Machine-learning estimates (not calculations)

* Li2O2 (P63/mmc, no. 194), N substitutional on O: ML-r2SCAN with HSE06 band edges (remark: further charges may be stable) E(-/0) - E_VBM 3.20 eV
* Na2Mn3Br6Cl2 (R-3m): ML-r2SCAN+U+rVV10 formation energy per atom -1.50 eV/atom
* (101)-oriented Sn2KBr5 surface (I4/mcm, no. 140): ML-r2SCAN+rVV10 surface energy γ 0.22 J m⁻²
* calcium monosilicide/3C-SiC(001) contact: ML-r2SCAN with HSE06 band edges (remark: this method failed a lab check) Schottky barrier to the conduction band 0.37 eV